| Formula | Functional | Unrelaxed work of separation [J/m²] |
|---|---|---|
| monolayer ZrS2 on Tl(0001) | ML-r2SCAN+rVV10 | 0.64 |